Estimated by a model fitted to DFT

We ran ML-r2SCAN on C migration by the interstitial mechanism in MgO (space group Fm-3m) (rock-salt, charge -2) and found that its kinetic barrier to long-range diffusion is 2.24 eV.

When a complex of Au substituting for Si and a Sn atom occupying a Ge site in zinc-blende SiGe (an ordered alloy) is calculated with surrogate HSE06 (remark: shallow levels aren't counted), the -1/-2 thermodynamic level (from VBM) is 0.95 eV.

We ran ML-estimated HSE06 on the 1NN complex of W substituting for In with the Cr interstitial in bixbyite In2O3 (space group Ia-3) and found that its fixed-charge binding energy for W_In(+3) + Cr_i(+3) → W_In–Cr_i(+6) is -2.63 eV.

When Ta at a site normally held by Ga directly beside B occupying one Ga site in hexagonal GaN is calculated with estimated HSE06 (remark: shallow levels aren't counted), the energy of the +1/0 transition above the valence band top is 2.91 eV.

We ran ML-HSE06 on W at a Cd site paired with a N interstitial in zinc-blende CdTe and found that its reaction energy gain for W_Cd(+2) + N_i(-1) → W_Cd–N_i(+1) is 1.23 eV.

We ran estimated HSE06 on an Ag_Si substitution paired with a V_Si vacancy in diamond cubic Si and found that its binding energy associated with Ag_Si(-1) + v_Si(-1) → Ag_Si–v_Si(-2) is 3.02 eV.

When In at a Hf site beside Be replacing a Hf atom in monoclinic HfO2 (space group P21/c) is calculated with surrogate HSE06 (remark: shallow levels aren't counted), the +1/0 thermodynamic level below the CBM is 5.05 eV.

When N on S's site next to P on W's site in 2H-WS2 is calculated with surrogate HSE06 (remark: shallow levels aren't counted), the thermodynamic -1/-2 level above the valence band is 0.8 eV.

We ran ML-predicted HSE06 on the Ge_Si-Se_C pair in 4H-SiC and found that its binding energy of the neutral pair is -0.03 eV.

We ran ML-HSE06 on As on Al's site next to interstitial H in wurtzite AlN (remark: shallow levels aren't counted) and found that its +1/-1 level, VBM-referenced is 3.89 eV.

When the La_Ge-N_O pair in tetragonal GeO2 is calculated with ML-HSE06 (remark: shallow levels aren't counted), the -1/-2 thermodynamic level (from VBM) is 2.99 eV.

When a single N atom replacing O immediately neighbouring the O interstitial in HfZrO4 (space group Pc) (an ordered alloy) is calculated with estimated HSE06, the binding energy in the neutral charge state is 1.3 eV.